ML estimates.

Calculations on a fluorine-for-oxygen substitution in CoO2 in Pa-3 with ML-r2SCAN with HSE06 band edges (remark: further charges may be stable) yield a transition level above valence band (0/-1) of 1.9 eV. Calculations on a missing copper atom in Cu2CdO4 in I4_1/a with ML-r2SCAN with HSE06 band edges (remark: further charges may be stable) yield a transition level above valence band (0/-1) of 1.6 eV. Calculations on the oxygen self-interstitial in Ti8TcO18 in P4_2/ncm with ML-r2SCAN meta-GGA (remark: further charges may be stable) yield a transition level above valence band (0/-1) of 1.2 eV. With ML-HSE06 hybrid DFT, we obtain for the niobium self-interstitial in AcNbO4 in C2/c (remark: further charges may be stable) a transition level above valence band (0/-1) of 4.6 eV. With ML-DD-RSH-CAM, we obtain for Te on Bi's site in Bi4CdTe7 in P-3m1 (remark: further charges may be stable) a transition level above valence band (0/-1) of 0.6 eV. Calculations on N on O's site in Pt(SO4)2 in P21/c with ML-HSE06 hybrid DFT (remark: further charges may be stable) yield a transition level above valence band (0/-1) of 2.5 eV. With ML-r2SCAN+rVV10 with HSE06 band edges, we obtain for a copper-for-magnesium substitution in MgSnAsP in I2_12_12_1 (remark: further charges may be stable) a transition level above valence band (0/-1) of 0.5 eV. Calculations on a selenium-for-lanthanum substitution in La2ZnNiO6 in I4_1/a with ML-r2SCAN with HSE06 band edges (remark: further charges may be stable) yield a transition level above valence band (0/-1) of 1.8 eV.